Machine-learning estimates for materials that may not exist (not simulated directly).

Ag2HgSiO4 (space group P4/mmm) was studied in ML-HSE06 + spin-orbit coupling, where its hole effective mass equals 1.44 m₀.
the SrZrO3–KTaO3 heterointerface, strained to PbHfO3 (001) was studied in an ML model of a dielectric-dependent hybrid + spin-orbit coupling (remark: this method failed a lab check), where its ΔE_c (KTaO3 relative to SrZrO3) equals -1.88 eV.
Within ML-r²SCAN on a learned potential's paths, Ba diffusion via vacancies in trigonal BaMoS6Zr (space group P-31c, #163) (ion charge: 2, path: the easiest) is found to have an E_m of 1.23 eV.
a tetragonal BaSe4SnZn(102) slab (space group I-4, #82) was studied in ML-r2SCAN, where its surface energy γ equals 0.37 J m⁻².
Within ML-r2SCAN, a triclinic Ag2Cu5S10Se2V(01-2) slab (space group P-1, #2) (from the bulk band edges) is found to have an ionization energy of 5.48 eV.
Na2S3(010) (Cmc2_1) covered by tetragonal CaO2(001) was studied in ML-r²SCAN+rVV10 (remark: this method failed a lab check), where its work per unit area to separate the interface into two free surfaces equals 0.52 J m⁻².
Within ML-r2SCAN, tetragonal Cu9Hf2Ru3W6Zn12 (space group P4/mmm, #123) is found to have a B_0 of 176 GPa.
monoclinic Cd4LaMgTe8Ti (space group Cm, #8) was studied in ML-r2SCAN, where its hole effective mass equals 4.3 m₀.